Machine-learning estimates, not calculations

Q: What does estimated HSE06 give for a complex of lanthanum substituting for carbon and scandium in place of one silicon atom in 4H-SiC?
A: The Fermi-level-dependent binding energy at mid-gap is 1.36 eV.

Task: estimate the ML-HSE06 result for a H interstitial beside a Cr interstitial in α-quartz SiO2.
Answer: energy released by the reaction Cr_i(0) + H_i(+1) → Cr_i–H_i(+1) 1.75 eV

Q: What does surrogate r2SCAN give for Na interstitial in charge state +1 in bixbyite Y2O3?
A: The migration barrier is 1.35 eV.

Q: What does estimated HSE06 give for Be on Hf's site next to Li on Hf's site in HfZrO4 in Pc (an ordered alloy) (remark: shallow levels aren't counted)?
A: The energy of the -2/-3 transition above the valence band top is 1.8 eV.

Task: estimate the ML-predicted HSE06 result for O on N's site next to interstitial Be in wurtzite GaN in P63mc.
Answer: energy released by the reaction O_N(+1) + Be_i(+2) + 2 e⁻ → O_N–Be_i(+1) 0.04 eV

Task: estimate the ML-predicted HSE06 result for the nearest-neighbour pair of the Lu_Hf substitutional defect and an extra Ni atom between lattice sites in monoclinic HfO2.
Answer: energy gain upon Lu_Hf(-1) + Ni_i(+1) → Lu_Hf–Ni_i(0) 0.43 eV